Values estimated by a neural network

V3Ir on InP(001) / ML-DFT-r2SCAN / specific interfacial energy 0.8 J m⁻²
MgEr on top of InGaAs₂ (110) / ML-DFT-r2SCAN / specific interfacial energy -2.0 J m⁻²
Hf₂Au on top of GaAs (110) / ML-DFT-r2SCAN / specific interfacial energy 0.4 J m⁻²
MoNi₄ on top of AlGaSb₂ (001) / ML-DFT-r2SCAN / specific interfacial energy 0.4 J m⁻²
Be₄B on top of CdTe (001) / ML-DFT-r2SCAN / specific interfacial energy 1.3 J m⁻²
HfC on AlN(10-10) / ML-DFT-r2SCAN / specific interfacial energy 2.6 J m⁻²
V₃Ir on top of SiGe (110) / ML-DFT-r2SCAN / specific interfacial energy 0.9 J m⁻²
PdSn3 on InGaAs2(001) / ML-DFT-r2SCAN / specific interfacial energy 0.6 J m⁻²
NbH₂ on top of Si (111), with Ir segregation / ML-DFT-r2SCAN / specific interfacial energy 0.3 J m⁻²
CoZn₁₃ on top of CdTe (110) / ML-DFT-r2SCAN / specific interfacial energy 0.6 J m⁻²
GdSi on top of AlAs (110) / ML-DFT-r2SCAN / specific interfacial energy -0.2 J m⁻²
Mo₂B on top of InP (001) / ML-DFT-r2SCAN / specific interfacial energy 1.0 J m⁻²
AuSn on AlSb(001) / ML-DFT-r2SCAN / specific interfacial energy 0.4 J m⁻²
Zr₃Au on top of Si (110), with Sc segregation / ML-DFT-r2SCAN / specific interfacial energy -0.6 J m⁻²
PdCu on InGaAs2(001) / ML-DFT-r2SCAN / specific interfacial energy 0.2 J m⁻²
NiAs on top of AlSb (110) / ML-DFT-r2SCAN / specific interfacial energy 0.6 J m⁻²